Estimated by a model fitted to DFT

crystal  space group  case  method  result
LaAlO3  -  Cr_int^+1, rhombohedral  estimated r2SCAN  rate-limiting migration barrier 1.84 eV
zinc-blende ZnS  -  +1 state of Ta_Zn with a neighbouring V_Zn  ML-r2SCAN  energy barrier for diffusion (excluding formation) 1.7 eV
SiC  -  vacancy-assisted H on Si sites (with V_Si) with charge -1, 4H  ML-predicted HSE06  energy barrier for diffusion (excluding formation) 4.39 eV
zinc-blende BAs  -  Sr_B with a neighbouring V_B [+2]  ML-estimated r2SCAN  energy barrier for diffusion (excluding formation) 3.65 eV
fluorite-type calcium fluoride  Fm-3m  interstitial vanadium diffusion, q=+5  surrogate r2SCAN meta-GGA  migration barrier 2.38 eV
ZnO  -  Si_O bound to a nearest-neighbour O vacancy carrying total charge +2, wurtzite  ML-r2SCAN  migration barrier 2.02 eV
LiTaO3  R3c  Sn migration by the interstitial mechanism, rhombohedral, charge +2  ML-predicted r2SCAN  migration barrier 1.64 eV
GaP  -  F on P moving with a neighbouring V_P in charge state -1, zinc-blende  surrogate r2SCAN  migration energy 2.59 eV
HfO2  P21/c  Ti(i) with charge +3, monoclinic  ML-HSE06  diffusion barrier 2.6 eV
WSe2  P63/mmc  Be_int^+2, bulk 2H  ML-r2SCAN  diffusion barrier 0.74 eV
crystalline InGaZnO4, with Ga and Zn ordered in rows  -  interstitial Ca [+2]  ML-estimated r2SCAN  rate-limiting migration barrier 1.15 eV
zinc blende cadmium telluride  -  interstitial vanadium diffusion, singly positive  estimated HSE  migration barrier 0.81 eV